ML estimates for materials that may not exist (not calculations):

Within ML-DFT (r2SCAN), Sc2MgIr2 [C2/c] is found to have a total DOS at the Fermi energy calculated with SOC of 0.363 per eV per atom.

monoclinic K2 Pu1 Se4 Sn1 [P2/m] was studied in ML-r2SCAN+rVV10, where its total DOS at the Fermi energy calculated with SOC equals 0.457 per eV per atom.

monoclinic In1 Te4 W2 [Pm] was studied in ML-DFT (r2SCAN), where its total DOS at the Fermi energy calculated with SOC equals 0.314 per eV per atom.

Ir3Na2Ga [Cmmm] was studied in ML-DFT (r2SCAN), where its total DOS at the Fermi energy calculated with SOC equals 0.587 per eV per atom.